Estimates for ideal, clean interfaces

Q: What does surrogate r2SCAN+rVV10 give for orthorhombic Ag2BaSnSe4(010) on cubic GaAs(111)B?
A: The W_sep is 0.63 J/m2.

Q: What does surrogate r2SCAN+rVV10 give for P4/mmm MnPt(110) on R-3 SbI3(01-12) (remark: this method failed a lab check: work of separation)?
A: The W_sep is 1.25 J/m2.

Task: estimate the surrogate r2SCAN+rVV10 result for Cd(0001) on top of TiSi2(010) (C54 type) (remark: this method has passed no lab check, and failed one on pairs that react).
Answer: W_sep 1.4 J/m2

Task: estimate the surrogate r2SCAN+rVV10 result for Ce(001) on top of Ti-terminated 211 MAX-type Ti2SnC(0001) (remark: this method has passed no lab check, and failed one on pairs that react).
Answer: W_sep 2.84 J/m2

Q: What does surrogate r2SCAN+rVV10 give for Pm-3m Cu3Au(111) on P-4m2 InGaSb2(100) [zincblende (110)] (remark: this method failed a lab check: work of separation)?
A: The W_sep is 1.37 J/m2.

Q: What does surrogate r2SCAN+rVV10 give for tetragonal AgGaS2(101) on cubic Rb2Te(110)?
A: The W_sep is 0.58 J/m2.

Task: estimate the surrogate r2SCAN+rVV10 result for Pnnm Pd2B(010) on Pnnm NiSb2(010).
Answer: W_sep 1.77 J/m2

Q: What does surrogate r2SCAN+rVV10 give for P-6m2 MoC(10-10) on Pm-3m ZrRu(111)?
A: The W_sep is 5.06 J/m2.

Q: What does surrogate r2SCAN+rVV10 give for P63/mmc Be(10-11) on Pm-3m PrMg(100)?
A: The W_sep is 2.32 J/m2.

Q: What does surrogate r2SCAN+rVV10 give for orthorhombic SrZrO3(010) on tetragonal Zn3P2(001)?
A: The W_sep is 1.08 J/m2.

Q: What does surrogate r2SCAN+rVV10 give for Pm-3m HoTl(100) on Im-3m V(100)?
A: The W_sep is 3.17 J/m2.

Q: What does surrogate r2SCAN+rVV10 give for Fm-3m ScSe(100) on P63/mmc Pt2Si3(10-10)?
A: The W_sep is 1.69 J/m2.

Task: estimate the surrogate r2SCAN+rVV10 result for Pm-3m HoMg(100) on P63/mmc Re(10-11).
Answer: W_sep 3.72 J/m2

Q: What does surrogate r2SCAN+rVV10 give for L12 VRh3(100) on cubic SiGe(110) (remark: this method failed a lab check: work of separation)?
A: The W_sep is 4.12 J/m2.

Task: estimate the surrogate r2SCAN+rVV10 result for cubic HfN(100) on cubic BaS(100) (remark: this method failed a lab check: work of separation).
Answer: W_sep 0.86 J/m2

Q: What does surrogate r2SCAN+rVV10 give for cubic La(100) on P-Ti3AlC(100)?
A: The W_sep is 2.31 J/m2.

Q: What does surrogate r2SCAN+rVV10 give for face-centered cubic Au(100) on cubic BeSe(100) (remark: this method failed a lab check: work of separation)?
A: The W_sep is 1.08 J/m2.

Q: What does surrogate r2SCAN+rVV10 give for hexagonal K3Sb(0001) on CrVO4-type InVO4(011)?
A: The W_sep is 0.92 J/m2.

Q: What does surrogate r2SCAN+rVV10 give for C2/m Ni3Sn4(001) on Pm-3m CsPbF3(110) (remark: this method failed a lab check: work of separation)?
A: The W_sep is 0.56 J/m2.

Q: What does surrogate r2SCAN+rVV10 give for Hf(0001) on top of orthorhombic perovskite-type LaScO3(100) (remark: this method failed a lab check: a work of adhesion's change between two substrates)?
A: The W_sep is 2.19 J/m2.

Q: What does surrogate r2SCAN+rVV10 give for Fe2P-type Pd2Si(10-10) on cubic ZnSe(110) (remark: this method failed a lab check: work of separation)?
A: The W_sep is 1.02 J/m2.

Q: What does surrogate r2SCAN+rVV10 give for orthorhombic Ag2GeO3(011) on orthorhombic In4Te3(010)?
A: The W_sep is 1.07 J/m2.

Q: What does surrogate r2SCAN+rVV10 give for cubic YPt3(110) on α-Co2Si(001)?
A: The W_sep is 4.06 J/m2.

Task: estimate the surrogate r2SCAN+rVV10 result for B2 LiTl(100) on TiAl3-type NbGa3(001).
Answer: W_sep 1.67 J/m2